Surrogate-model predictions

{"formula": "film of platinum (100) (Fm-3m) on niobium (111) (Im-3m)", "xc": "ML-r2SCAN+rVV10", "work of separation [J m-2]": 6.29}
{"formula": "film of tetrapalladium sulfide (100) (P-42₁c) on tin selenide (100) (Pnma)", "xc": "ML-r2SCAN+rVV10", "remark": "this method failed a lab check: work of separation", "work of separation [J m-2]": 1.76}
{"formula": "Cmcm BaPd(111) on Fm-3m TiC(100)", "xc": "ML-r2SCAN+rVV10", "work of separation [J m-2]": 1.47}
{"formula": "P63/mmc MnSb(10-11) on Fm-3m NaF(100)", "xc": "ML-r2SCAN+rVV10", "remark": "this method failed a lab check: work of separation", "work of separation [J m-2]": 0.37}
{"formula": "Au(001) on ZrC(001) (rock salt structure)", "xc": "ML-r2SCAN+rVV10", "remark": "this method has passed no lab check, and failed one on pairs that react", "work of separation [J m-2]": 2.11}
{"formula": "Pm-3m RuAl(100) on P212121 KAs(001)", "xc": "ML-r2SCAN+rVV10", "remark": "this method failed a lab check: work of separation", "work of separation [J m-2]": 1.88}
{"formula": "film of ScPd₃ (111) (Pm-3m) on yttrium dihydride (111) (Fm-3m)", "xc": "ML-r2SCAN+rVV10", "work of separation [J m-2]": 2.27}
{"formula": "film of PrHg (111) (Pm-3m) on yttrium dihydride (111) (Fm-3m)", "xc": "ML-r2SCAN+rVV10", "work of separation [J m-2]": 1.2}